According to ML-DFT (r2SCAN), hexagonal Rb6MgO4 (P63mc) has an effective mass of electrons of 0.45 m₀.
According to ML-r2SCAN+rVV10, a Cu3Au(111)/rock salt-type ZrC(001) stack (remark: this method failed a lab check) has a separation work of 2.30 J/m².
According to ML-DFT (r2SCAN), the (210) surface of SrCaTiGeO6 (Pc) has a surface energy of 1.23 J/m².
At the ML-HSE06 with spin-orbit coupling where it matters, over all directions level, trigonal SrGa4O7 (P312) shows an effective mass of electrons of 0.34 m₀.
At the ML-r2SCAN+rVV10 with HSE06 band edges level, Rh(110)/ML ZrS3 (remark: this method failed a lab check) shows a Schottky barrier to the conduction band of 0.37 eV.
At the ML-HSE06 with spin–orbit coupling level, a ZnS0.375Se0.3125Te0.3125/In0.4375Al0.5Ga0.0625P heterostructure on a (001) InP substrate (remark: this method failed a lab check) shows a VBM of ZnS0.375Se0.3125Te0.3125 relative to In0.4375Al0.5Ga0.0625P of 0.09 eV.
At the ML-DFT (r2SCAN) level, the Ta3Zr/ZrO2 interface (remark: a learned potential made the glass) shows an unrelaxed work of separation of 3.82 J/m².
According to ML-DFT (r2SCAN), orthorhombic BiAgHgS3 (P212121) has a G-modulus of 11.9 GPa.
According to ML-r2SCAN with hybrid band edges, the Si0.7Ta0.3O2.15/InAs heterojunction (remark: a learned potential made the glass; this method failed a lab check) has a conduction-band offset ΔEc (Si0.7Ta0.3O2.15 relative to InAs) of 3.66 eV.
At the ML-DFT (r2SCAN) level, orthorhombic CaAl4As4O11 (Fmmm) shows a G-modulus of 51 GPa.
According to ML-DFT (r2SCAN), monoclinic Sc2AlGe2 (20-1) (C2/c) has a work function Φ of 4.02 eV.
According to ML-hybrid DFT (HSE06), monoclinic K2Ca2USe6 (C2/m) has a high-frequency dielectric constant of 4.81.
At the ML-DFT (r2SCAN) level, tetragonal Pb2ZnF6 (103) (P42/ncm) shows an IP of 7.34 eV.
According to ML-DFT (r2SCAN), tetragonal Y2PdCa3Ga4 (P-4m2) has an E_form of -0.55 eV per atom.
At the ML model of the study of a defect (r2SCAN+rVV10, against HSE06's band edges) level, Li_{Hg} in orthorhombic HgZn3Se4 (Pmn21) (remark: further charges may be stable) shows a defect formation enthalpy at mid-gap EF under the growth conditions most favourable to the defect of -0.01 eV.
At the ML-DFT (r2SCAN) level, tetragonal HIn2Ga2 (I4/mmm) shows a G-modulus of 12.6 GPa.
At the ML-r2SCANh level, monoclinic BaLi4MgNi2O8 (P2/c) shows an E_form of -1.93 eV per atom.
According to ML-r2SCAN+rVV10, Ir at infinite dilution in bismuth-II has a ΔH_sol (elemental solute reference) of 1.47 eV.
At the ML-HSE06 with spin–orbit coupling level, a ZnO/InxAl1−xN (x = 0.1875) heterostructure on a (0001) GaN substrate (remark: this method failed a lab check) shows a VBM of ZnO relative to In0.1875Al0.8125N of 0.39 eV.
According to ML-DFT (r2SCAN), amorphous 35.1Ta2O5·64.9ZnO (remark: a learned potential made the glass) has a low-frequency dielectric constant of 17.1.
According to ML-hybrid DFT (HSE06), triclinic MgBe4ZnSeO9 (P1) has a static k value of 8.0.
At the ML-r2SCAN with HSE06 band edges level, Ru2B3 in contact with ZnS(001) (remark: this method failed a lab check) shows a Schottky barrier to the conduction band of 1.27 eV.
According to ML-DFT (r2SCAN), tetragonal Eu2Ga2CuNiRu3 (P4/nmm) has an E_form of -0.29 eV per atom.
According to ML-DFT (r2SCAN), trigonal LiAgGeF6 (P-31c) has a static k value of 5.87.
At the ML-hybrid DFT (HSE06) level, V_{As} in tetragonal ZnSiAs2 (zinc silicon arsenide) (I-42d) (remark: further charges may be stable) shows a (0/−1) defect level above the top of the valence band of 0.64 eV.
At the ML-DFT (r2SCAN) level, rhombohedral Y3FeO6 (R-3) shows an effective mass of electrons of 28 m₀.
According to ML-DFT (r2SCAN), a-Hf8Fe7Nb4P81 (remark: a learned potential made the glass) has an energy of formation of -0.28 eV per atom.
At the ML-DFT (r2SCAN) level, monoclinic Cs3CaHP2O8 (C2/m) shows an effective mass of electrons of 0.49 m₀.
At the ML-DFT (r2SCAN) level, Al3Zn8Ag14Au6 (Cmc21) shows an E_form of -0.13 eV per atom.
According to ML-r2SCAN+rVV10, from the Fermi surface, trigonal GeSSe (P3m1) has a mean plasma frequency of 1.62 eV.
According to ML-r2SCAN+rVV10, triclinic MgBr6 (010) (P-1) has an IP of 6.80 eV.
According to ML-DFT (r2SCAN), CuP15 (P-1) has a high-frequency dielectric constant ε∞ (r2SCAN) of 10.2.